formula & symmetry & case & functional & result \\
\hline
rhombohedral AlTe & R-3, #148 & - & ML-r²SCAN & static relative permittivity 8 \\
CdZn2Se2S & Cmc21 & (021) surface, from the bulk band edges & ML-r2SCAN+rVV10 & valence band maximum below the vacuum level 6.1 eV \\